Formula, Space group, System, Theory, Remark, Result
HfO2 with a TiSi metal gate, -, -, ML-r2SCAN, a learned potential made the glass; this method failed a lab check, effective work function 3.72 eV
NbS2–1L PtS2 interface, -, -, ML-r²SCAN+rVV10 with HSE06 band edges, this method failed a lab check, electron barrier 1.78 eV
interface between MnO and 4H-SiC, -, -, ML-r²SCAN with hybrid band edges, a learned potential made the glass; this method failed a lab check, electron barrier -0.73 eV
La10Cr2Sn3Bi3, P-62m, -, ML-r²SCAN+rVV10, -, energy of formation -0.76 eV/atom
VPt2/GaAs(100) contact, -, -, ML-r²SCAN with HSE06 band edges, this method failed a lab check, electron barrier 0.67 eV
AgNiTe4, P2/c, -, ML-r2SCAN, -, energy of formation -0.08 eV/atom
Sr2GaTaO6 (strontium gallium tantalate), I4/m, "Ni substituting for Ta, under the most favorable growth conditions for the defect", ML-r²SCAN with HSE06 band edges, further charges may be stable, formation energy with Fermi level in mid gap -0.29 eV
Ba3Zr2Nb2O12, P41212, -, ML-r2SCAN, -, estimated band gap 2.94 eV
Sb6GeSe10, R-3m, "(0001)-oriented surface, from the bulk band edges", ML-r²SCAN+rVV10, -, ionization energy 5.08 eV
Sr2Mg7Ga28Cu17Si, I4/mmm, -, ML-r2SCAN, -, bulk modulus 85 GPa
MoSi2/ZnO(0001) contact, -, -, ML-r²SCAN with HSE06 band edges, this method failed a lab check, electron barrier -0.60 eV
β-AlIn0.25Ga0.75O3/β-Al1.5In0.25Ga0.25O3 heterojunction grown on β-Al0.5In0.25Ga1.25O3(010), -, -, an ML model of a dielectric-dependent hybrid+SOC, this method failed a lab check, hole barrier from the first layer into the second 0.12 eV
CsPO2(IO3)2, P-1, temp. 300 K, ML-r2SCAN, -, isotopically pure lattice thermal conductivity 0.84 W/(m K)
ScNiGa2/SiGe(110) contact, -, -, ML-r2SCAN, -, interface energy 0.65 J/m²
Os(0001) on Ti-ended Ti5Si3(0001) (Mn5Si3 structure), -, -, ML-r²SCAN+rVV10, this method failed a lab check, work of separation 4.56 J/m²
Na2HPO4 (disodium phosphate), P21/c, -, ML-r2SCAN, -, estimated band gap 5.69 eV
Sn3S4, Pnma, -, ML-r2SCAN, -, estimated band gap 0.98 eV
In0.25Al0.75As0.1875P0.8125/HgZnS (Hg fraction 0.3125) heterojunction grown on GaSb(001), -, -, ML-HSE06+SOC, this method failed a lab check, hole barrier from the first layer into the second 0.34 eV
Fm-3m BaSe(100) on P63/mmc WS2(0001), -, -, ML-r²SCAN+rVV10 with HSE06 band edges, -, valence offset (film less substrate) 0.42 eV
CdC2O4·3H2O, P-1, "(001) surface, from the bulk band edges", ML-HSE06, -, ionization energy 7.91 eV
amorphous Ni83Mg17 oxide, -, -, ML-r²SCAN+rVV10, a learned potential made the glass, Young's modulus 109 GPa
"Fm-3m PtIn2(110) on F-43m CdSe(111)A, fit 3", -, -, ML-r²SCAN+rVV10 with HSE06 band edges, this method failed a lab check, electron barrier 0.20 eV
CaBi2/ZnO(0001) contact, -, -, ML-r²SCAN with HSE06 band edges, this method failed a lab check, electron barrier -0.41 eV
SrY2GeN4, Cmcm, -, ML-PBEsol, -, shear modulus 83 GPa
KLaGa6GeS12, P-4, -, ML-DD-r²SCANH with spin-orbit coupling, -, estimated band gap 3.55 eV
Zn4CdCu2Te4Pb3, Fm-3m, -, ML-r²SCAN+rVV10, -, estimated band gap 0.00 eV
Y3MoN5, P-1, (4-10)-oriented surface, ML-r2SCAN, -, ionization energy 4.21 eV
xenotime erbium phosphate, -, "Mg substituting for Er, under the most favorable growth conditions for the defect", ML-r²SCAN with HSE06 band edges, further charges may be stable, formation energy with Fermi level in mid gap -0.74 eV
amorphous GaTeSeS (atomic ratio Ga:Te:Se:S = 11:10:56:23), -, -, ML-r²SCAN+D3, a learned potential made the glass, formation energy -0.10 eV/atom
Y3Ag9Rh6Au10, R3, -, ML-r2SCAN, -, estimated band gap 0.00 eV
In0.125Ga0.875Sb/CdS0.375Se0.5Te0.125 on ZnTe(001), -, -, ML-HSE06+SOC, this method failed a lab check, hole barrier from the first layer into the second 1.42 eV
Y4Ti6Ge5O25, Pmm2, -, ML-r²SCAN and HSE06, -, electronic permittivity 4.18